Estimated by a model fitted to DFT

Crystal & Functional & Remark & Work of separation per unit area [J/m^2] \\
\hline
Pnnm CrB4(100) on P63/mmc MoSe2(0001) & surrogate r²SCAN+rVV10 & this method failed a lab check: work of separation & 1.6 \\
R-3c LaCuO3(01-12) on Pnma BaI2(100) & surrogate r²SCAN+rVV10 & this method failed a lab check: work of separation & 0.5 \\
Pnma SrZnO2(001) on Pnma Ca3AsN(110) & surrogate r²SCAN+rVV10 & - & 1.1 \\
F-43m GaAs(110) on I-42d CaGeN2(110) & surrogate r²SCAN+rVV10 & - & 0.7 \\
Pnma SrSnO3(010) on I-42d AgAlS2(101) & surrogate r²SCAN+rVV10 & - & 1.5 \\
Pm-3m CoGa(110)/Cmcm CsCuO(100) junction & surrogate r²SCAN+rVV10 & this method failed a lab check: work of separation & 0.8 \\
P21212 Pd7Se4(100) on Cmc21 Ge2ON2(110) & surrogate r²SCAN+rVV10 & this method failed a lab check: work of separation & 1.6 \\
P6_3/mmc V2AlC(0001)/Fd-3m Co3O4(111) junction & surrogate r²SCAN+rVV10 & this method failed a lab check: work of separation & 4.6 \\
P4_2/mnm IrO2(110)/Pm-3n Nb3Au(111) junction & surrogate r²SCAN+rVV10 & - & 4.8 \\
Pm-3m NbO(100) on Pm-3n Mo3Si(100) & surrogate r²SCAN+rVV10 & - & 4.3 \\
I4/mmm Gd2BiO2(001)/P6/mmm LaGa2(0001) junction & surrogate r²SCAN+rVV10 & - & 2.5 \\
Fd-3m HfMo2(111) on Fm-3m Rb2S(111) & surrogate r²SCAN+rVV10 & this method failed a lab check: work of separation & 1.6 \\
Cc Cu2SiS3(010)/R-3m Sr2NBr(10-11) junction & surrogate r²SCAN+rVV10 & - & 0.6 \\
Fm-3m KF(100) on Fm-3m SnF3(100) & surrogate r²SCAN+rVV10 & - & 0.3 \\
Fm-3m Ag(111)/P6_3mc CdSe(11-20) junction & surrogate r²SCAN+rVV10 & this method failed a lab check: work of separation & 0.8 \\
Pm-3m ScAl3(111)/Pbam Ca2SnO4(010) junction & surrogate r²SCAN+rVV10 & this method failed a lab check: work of separation & 2.9 \\
Pm-3m NiAl(110)/P4_2/mnm CrO2(110) junction & surrogate r²SCAN+rVV10 & - & 2.2 \\
Pm-3m PaIr3(100)/C2/m As2Te3(100) junction & surrogate r²SCAN+rVV10 & this method failed a lab check: work of separation & 3.2 \\
F-43m BP(110) on P-3m1 ZrS2(0001) & surrogate r²SCAN+rVV10 & - & 0.3 \\
Fm-3m LaSb(100)/P-3m1 Rb2PtC2(10-10) junction & surrogate r²SCAN+rVV10 & this method failed a lab check: work of separation & 0.3 \\
P-6m2 WC(10-10)/P6_3/mmc YCuO2(11-20) junction & surrogate r²SCAN+rVV10 & this method failed a lab check: work of separation & 1.5 \\
Fm-3m ErSb(100)/P4_2/mnm RuO2(110) junction & surrogate r²SCAN+rVV10 & - & 2.5 \\
Cmcm HfSi2(010)/C2/m TaSb2(10-1) junction & surrogate r²SCAN+rVV10 & - & 2 \\
Pm-3m Pd3Sn(100)/I4/mmm BaO2(001) junction & surrogate r²SCAN+rVV10 & this method failed a lab check: work of separation & 0.9 \\
I41/amd Sn(100) on Immm Nb3B4(001) & surrogate r²SCAN+rVV10 & - & 2.9 \\
P2_13 RhSi(100)/P4/mmm TaRu(110) junction & surrogate r²SCAN+rVV10 & - & 4.2 \\
F-43m YNiSb(110)/F-43m ThNiSn(110) junction & surrogate r²SCAN+rVV10 & - & 3.2 \\
Pm-3m LuMg(110)/P4_2/mnm TaO2(100) junction & surrogate r²SCAN+rVV10 & - & 2.1 \\
C2/m In2Ge2O7(010) on F-43m GaP(111)A & surrogate r²SCAN+rVV10 & - & 1.5 \\
Fm-3m HfB12(110)/Fm-3m Au(111) junction & surrogate r²SCAN+rVV10 & - & 2.7 \\
P4/mmm FePt(101)/Fm-3m CaF2(110) junction & surrogate r²SCAN+rVV10 & this method failed a lab check: work of separation & 0.6 \\
Pnma Cs2S(001)/Cmc2_1 Bi2SiO5(100) junction & surrogate r²SCAN+rVV10 & - & 0.9 \\